A fitted model's guesses for known or invented materials (not simulated directly)

We ran ML-r²SCAN+U on Y4Ni3RuW4O22 (P-1) (at 300 K) and found that its k_L (no isotope scattering) is 4.2 W m-1 K-1.

We ran ML-DFT-r2SCAN on the (001) surface of Ba2GeO3 (Pm) and found that its VBM depth below vacuum is 2.82 eV.

When Sc6Ga2Co17P9 (C222) is calculated with ML-DFT-r2SCAN, the compression modulus is 188 GPa.

When Pm-3m BaMoO3(100) on Pm-3m SrTiO3(100) is calculated with ML-r²SCAN+rVV10 with HSE06 band edges (remark: this method failed a lab check), the electron barrier height is 0.35 eV.

When C8H16N4S2 (P-1) is calculated with ML-r²SCAN+rVV10, the electron band mass is 3.5 m_e.

When Cu2Ga3 (P-3m1) is calculated with ML-DFT-r2SCAN, the formation enthalpy is -0.04 eV per atom.

We ran ML-DFT-r2SCAN on TlGdW2O8 (I-4) (temperature: 300) and found that its isotropic average of the lattice thermal conductivity tensor at room temperature without isotopic disorder (phonon Boltzmann equation, r2SCAN meta-GGA) is 1.46 W m-1 K-1.

When NaSrAsO4 (P63) is calculated with ML-DFT-r2SCAN, the static ε_r is 8.5.

We ran ML-r²SCANh on CsKRb2ZnO3 (P21/c) and found that its static ε_r is 10.3.

When the (11-2) facet of U2VS6 (P21/c) is calculated with ML-r²SCAN+rVV10, the vacuum work function is 5.41 eV.

We ran ML-r²SCAN on a learned potential's paths on O vacancy diffusion in YAlGeO5 (C2/c) (ion charge: -2, path: the easiest) and found that its migration barrier is 0.78 eV.

When the (10-10) facet of Hf2ZnN (P63/mmc) is calculated with ML-DFT-r2SCAN, the vacuum work function is 3.53 eV.

When La3Sc3Te4N2O2 (P-1) is calculated with ML-DFT-HSE06, the estimated E_g is 1.40 eV.

We ran ML-r²SCAN+rVV10 on amorphous Si oxynitride with 34% N (remark: a learned potential made the glass) and found that its formation energy E_f is -2.20 eV per atom.

We ran ML-DFT-r2SCAN on the (100) facet of FeCo (I41/amd) and found that its E_surf is 2.69 J/m2.

When amorphous SiO2/HfO2 with a mixed-oxide dipole layer (75% Na, 25% Po) is calculated with ML-DFT-r2SCAN (remark: a learned potential made the glass; this method failed a lab check; the HfO2 is largely crystalline), the V_th shift is -1.485 V.

We ran ML-DFT-HSE06 on LuBO3 (lutetium borate) (P63/m) and found that its optical permittivity ε_opt is 3.06.

When the (001) facet of Ba3Cd2Y2As2O5 (I4/mmm) is calculated with ML-DFT-r2SCAN, the E_surf is 0.72 J/m2.

We ran ML-DFT-r2SCAN on MgPtIr2O6 (Cmmm) and found that its Drude plasma frequency is 2.45 eV.

We ran ML-r²SCAN+rVV10 on the (100) facet of K2CuAsSe4 (Fddd) (from the bulk band edges) and found that its VBM depth below vacuum is 4.81 eV.

We ran ML-r²SCAN+rVV10 on the (10-12) facet of KCu3Te2 (P31m) and found that its VBM depth below vacuum is 3.92 eV.

When PbSnTeSe (R3m) is calculated with ML-r²SCAN+rVV10, the compression modulus is 41.6 GPa.

We ran ML-r²SCAN+rVV10 on CoAl(110) on WC-ended W2C(110) (ζ-Fe2N structure) (remark: this method failed a lab check) and found that its separation work is 3.96 J/m2.

When Mg3Sn on a-HfO2, with 4.5 O/nm² at the interface is calculated with ML-DFT-r2SCAN (remark: a learned potential made the glass), the unrelaxed work of separation is 3.33 J/m2.